Calculated results with some random noise added

Formula  Symmetry  Case  Functional  Remark  Result
4H-SiC  -  Al-on-Si substitution with B at a site normally held by Si as its nearest neighbour  approximate HSE06  -  thermodynamic -1/-2 level above the valence band 1.21 eV
monoclinic HfO2  -  W on Hf's site next to a vacancy of O  approximate HSE06  some electrons of W_Hf–v_O(-3) may be the host's own; some electrons of W_Hf(-3) may be the host's own  Fermi-level-dependent binding energy at the conduction band's bottom 2.36 eV
monoclinic ZrO2  -  Ca_Zr substitution paired with N substituting for O  approximate HSE06  the host may rearrange around Ca_Zr–N_O(0)  +1/0 level, VBM-referenced 2.37 eV
β-Si3N4  P63/m  C-on-Si substitution and a single P atom replacing Si on neighbouring sites  approximate HSE06  -  thermodynamic +1/0 level above the valence band 2.93 eV
α-quartz SiO2  -  C substituting for Si  approximate HSE06  -  distance of the +1/0 level below the conduction band 6.74 eV
β-Ga2O3  -  substitutional Si on the Ga site immediately neighbouring Ca at a site normally held by Ga  approximate HSE06  -  +1/0 level relative to the VBM 0.33 eV
bulk 2H-WSe2  -  one P atom in place of a host Se atom with the Nb-on-W substitution as its nearest neighbour  approximate HSE06  -  charge-neutral pair binding energy 0.02 eV
SiGe, ordered as zinc blende (the real alloy is random)  -  1NN complex of P at a site normally held by Ge with P at a site normally held by Ge  approximate HSE06  P_Ge–P_Ge(0) can rearrange into a lower defect; P_Ge–P_Ge can rearrange into a lower defect  +1/0 charge-state transition energy above the VBM 0.97 eV
bixbyite Y2O3  -  substitutional Zr on the Y site directly beside an extra H atom between lattice sites  approximate HSE06  -  transition level above valence band (0/-1) 5.23 eV
HfZrO4  Pc  Ga replacing a Hf atom paired with an extra, interstitial H atom, an ordered alloy  approximate HSE06  -  transition level above valence band (0/-2) 4.22 eV
rock-salt MgO  -  N at a site normally held by O with the H_i defect as its nearest neighbour  approximate HSE06  -  transition level below conduction band (0/-2) 0.58 eV
zinc-blende GaAs  F-43m  nearest-neighbour configuration of O on the As sublattice and O substituting for As  approximate HSE06  the host may rearrange around O_As–O_As(0)  E_B (neutral) 1.36 eV
wurtzite AlN  -  empty N lattice site as a nearest neighbour of one Hf atom in place of a host Al atom  approximate HSE06  -  binding energy (attraction positive) for Hf_Al(+1) + v_N(+1) → Hf_Al–v_N(+2) -0.67 eV
alpha-GaN  -  S_N-Si_Ga pair  approximate HSE06  -  binding energy with pair and constituents neutral -0.66 eV
hafnon, HfSiO4  -  La on Hf's site next to Y on Hf's site  approximate HSE06  -  ε(-1/-2) above the valence band maximum 0.91 eV
bixbyite In2O3  Ia-3  interstitial F atom with one N atom in place of a host O atom as its nearest neighbour  approximate HSE06  N_O–F_i(0) can rearrange into a lower defect; the host may rearrange around N_O–F_i(0); N_O–F_i can rearrange into a lower defect  0/-1 level relative to the VBM 2.95 eV